The following values are all machine-learning estimates of the named functional's results, rather than calculations or measurements. Some random noise has been added.

Estimated segregation energy per atom (most stable interface position minus a position inside the semiconductor) for Sn on a host lattice site at the boundary between Si(001) and a film of Ta2B (remark: an idealized interface) (ML-estimated r2SCAN): -0.40 eV.
If you need the pair binding energy (neutral charge states, negative if unbound) for monolayer WS2 containing Te substituting for S and substitutional Ni on the W site as nearest neighbours, ML-estimated HSE06 gives about 0.8 eV.
If ML-estimated r2SCAN is used for N on a host lattice site at the amorphous Dy0.9Si0.1O1.55/SiGe(001) interface (remark: an idealized interface; a learned potential made the glass), the resulting segregation energy per dopant atom is about -1.69 eV.
The association energy (energy released on pairing, with all species neutral) that ML-estimated HSE06 assigns to hafnon, HfSiO4 containing a single Cl atom replacing O and Au on the Si sublattice as nearest neighbours is 6.44 eV.
